Surrogate-model predictions for possibly hypothetical materials:

| Crystal | Symmetry | System | Method | Remark | Result |
|---|---|---|---|---|---|
| Pr2BaGe2 | Pnma, no. 62 | Ge–Pr exchange defect, charge: 0 | ML-r2SCAN+rVV10 | - | close anti-site pair energy 3.89 eV |
| AuBaGaSe₃ | Fdd2 | vacancy on the Au sublattice | ML-r2SCAN+rVV10 with HSE06 band edges | further charges may be stable | (0/-) CTL above the VBM 0.26 eV |
| amorphous SiO₂–La₂O₃–Al₂O₃–SrO (59.5 mol% SiO₂, 18.2 mol% La₂O₃, 16.9 mol% Al₂O₃, 5.4 mol% SrO) | - | - | ML-HSE06 hybrid DFT | a learned potential made the glass | estimated bandgap energy with band tails included 5.66 eV |
| Al₄As₄MgTe₂Zn | Pmn2₁ | F incorporated on the Te sublattice | ML-HSE06 hybrid DFT | further charges may be stable | (+/0) CTL above the VBM 1.40 eV |
| AlO₄Ta | P2/c | vacancy on the O sublattice, in the growth limit that most favours this defect | ML-r2SCAN with HSE06 band edges | further charges may be stable | formation energy with the Fermi level at midgap 0.08 eV |
| ordered GaSb₀.₇₅As₀.₂₅ | I4̄2m | Si incorporated on the Ga sublattice | ML-r2SCAN+rVV10 with HSE06 band edges | further charges may be stable | (+/0) CTL above the VBM 0.87 eV |
| PrH₂(111)/6H SiC(0001)B interface | - | - | ML-r2SCAN+rVV10 with HSE06 band edges | this method failed a lab check; 4f levels left out | electron Schottky barrier 1.13 eV |
| Ag2Mg29GeO32 | Cmmm | Nb on Ag's site | ML-r2SCAN with HSE06 band edges | further charges may be stable | (0/-) CTL above the VBM 3.63 eV |
| Bi₁₃C₂ | R3̄m | Bi_C + C_Bi antisite pair, charge: 0 | ML-r2SCAN meta-GGA | - | close anti-site pair energy 2.40 eV |
| LiPb(112̄0) on an InGaO₃(101̄0) substrate | - | - | ML-r2SCAN+rVV10 | this method failed a lab check | work of separation 1.55 J m-2 |
| Cl₇I₃Li₂O₈W₄ | R3̄ | - | ML-G0W0 with spin-orbit coupling | - | estimated band gap Eg 1.98 eV |
| amorphous As₂₃Sb₉Te₄₂S₂₆ (at.%) | - | - | an ML model of a learned potential | - | ρ 4.79 g/cm³ |